Values estimated by a neural network

Calculations on a zinc vacancy defect in tetragonal ordered Hg₀.₇₅Zn₀.₂₅S (I4̄2m, no. 121) with ML-r2SCAN+rVV10 with HSE06 band edges (remark: further charges may be stable) yield a transition level above valence band (0/-1) of 0.6 eV.